Surrogate-model predictions for real and hypothetical materials (not simulated directly)

With ML-DFT (r2SCAN), we obtain for CdTe(110) covered by ScIr<sub>2</sub> an interfacial energy of 0.55 J/m².
Calculations on BAs(001) covered by NiAl with ML-DFT (r2SCAN) yield an interfacial energy of 1.41 J/m².
Calculations on diamond(111) covered by Fe<sub>3</sub>Si with ML-DFT (r2SCAN) yield an interfacial energy of 4.09 J/m².
With ML-DFT (r2SCAN), we obtain for GaAs(110) covered by RhSi an interfacial energy of 1.26 J/m².
With ML-DFT (r2SCAN), we obtain for PdCoO2 on β-Ga2O3(100) an interfacial energy of 0.35 J/m².
With ML-DFT (r2SCAN), we obtain for c-BN(001) covered by CrB an interfacial energy of 4.97 J/m².
Calculations on AlGaAs<sub>2</sub>(110) covered by NbIr with ML-DFT (r2SCAN) yield an interfacial energy of 0.95 J/m².
With ML-DFT (r2SCAN), we obtain for 6H-SiC(0001) covered by Zn an interfacial energy of 1.67 J/m².
With ML-DFT (r2SCAN), we obtain for ZnS(110) covered by Ta an interfacial energy of 0.14 J/m².
With ML-DFT (r2SCAN), we obtain for PdCu3 on AlP(110) an interfacial energy of 0.75 J/m².
Calculations on Si(110) covered by YB<sub>2</sub>, with segregated Er with ML-DFT (r2SCAN) yield an interfacial energy of 0.31 J/m².
With ML-DFT (r2SCAN), we obtain for CdS(10-10) covered by TaPd<sub>3</sub> an interfacial energy of 0.84 J/m².